# Estimates from a network trained on simulations for possibly hypothetical materials

La2Sn5/BAs(110) stack; ML-r2SCAN; interfacial energy σ: 0.4 J/m²
YPt3/AlGaN2(000-1) stack; ML-r2SCAN; interfacial energy σ: 1.4 J/m²
V3Si on InAs(001); ML-r2SCAN; interfacial energy σ: 0.8 J/m²
VRh3 on InGaAs2(001); ML-r2SCAN; interfacial energy σ: 0.6 J/m²
AuZn on AlSb(110); ML-r2SCAN; interfacial energy σ: 0.5 J/m²
Ni2Ge/SiGe(110) stack; ML-r2SCAN; interfacial energy σ: 0.7 J/m²
Ni2Si/AlGaN2(000-1) stack; ML-r2SCAN; interfacial energy σ: 2.2 J/m²
AuGa2/BeTe(110) stack; ML-r2SCAN; interfacial energy σ: 0.7 J/m²